Estimates from a network trained on simulations for known or invented materials (not calculations)

* HgCd3S4 (Pmn21), temperature: 300: ML-r²SCAN r2SCAN-BTE orientationally averaged lattice thermal conductivity at 300 K in the isotopically pure limit 1.97 W/(m K)
* strontium pyrotantalate (C2/m, monoclinic), calculated at 300 K: ML-r2SCAN+U lattice thermal conductivity κ_pure of isotopically pure material 3.8 W/(m K)